Machine-learning estimates, not calculations

At the ML-r²SCAN+rVV10 level, the orthorhombic Ag5SbS4 (010)/rhombohedral Sb2Te3 (0001) interface shows an interface separation energy of 0.28 J m-2.

At the ML-r²SCAN+rVV10 level, the C15 ScNi2 (110)/fluorite-type NiSi2 (110) interface shows an interface separation energy of 3.71 J m-2.

At the ML-r²SCAN+rVV10 level, the trigonal PtSe2 (0001)/6H SiC (0001)A interface (remark: this method failed a lab check: work of separation) shows an interface separation energy of 0.91 J m-2.

At the ML-r²SCAN+rVV10 level, the monoclinic Ir4Si5 (001)/cubic CdS (110) interface (remark: this method failed a lab check: work of separation) shows an interface separation energy of 1.46 J m-2.

At the ML-r²SCAN+rVV10 level, Fm-3m CoSi2(111) on C2/c GdNbO4(110) (remark: this method failed a lab check: work of separation) shows an interface separation energy of 0.93 J m-2.

According to ML-r²SCAN+rVV10, the hexagonal YGa2 (10-11)/cubic TmMg (100) interface has an interface separation energy of 2.38 J m-2.

At the ML-r²SCAN+rVV10 level, the tetragonal Mo5Ge3 (101)/cubic ScAl3 (111) interface shows an interface separation energy of 3.12 J m-2.

According to ML-r²SCAN+rVV10, the orthorhombic Ag3Sn (001)/orthorhombic CsCuO (110) interface (remark: this method failed a lab check: work of separation) has an interface separation energy of 0.48 J m-2.

At the ML-r²SCAN+rVV10 level, the hexagonal SrPd5 (10-10)/rhombohedral MgB9N (10-11) interface (remark: this method failed a lab check: work of separation) shows an interface separation energy of 3.47 J m-2.

According to ML-r²SCAN+rVV10, Fm-3m LaH2(110) on Pnnm InS(010) (remark: this method failed a lab check: work of separation) has an interface separation energy of 2.21 J m-2.

According to ML-r²SCAN+rVV10, the tetragonal TiSb2 (112)/α-Ti3SiC2 (0001) interface has an interface separation energy of 3.58 J m-2.

According to ML-r²SCAN+rVV10, the fcc Pt (110)/cubic ZnS (111)A interface (remark: this method failed a lab check: work of separation) has an interface separation energy of 2.19 J m-2.

According to ML-r²SCAN+rVV10, the hexagonal ScB2 (11-20)/monoclinic SrAl4O7 (100) interface (remark: this method failed a lab check: work of separation) has an interface separation energy of 1.32 J m-2.

At the ML-r²SCAN+rVV10 level, I4/mcm Ta2Si(112) on Im-3m Nb(100) shows an interface separation energy of 4.29 J m-2.

At the ML-r²SCAN+rVV10 level, the orthorhombic SrRuO3 (010)/bcc Na (100) interface shows an interface separation energy of 2.43 J m-2.

At the ML-r²SCAN+rVV10 level, the hexagonal Hf (0001)/orthorhombic TiGe2 (001) interface shows an interface separation energy of 3.75 J m-2.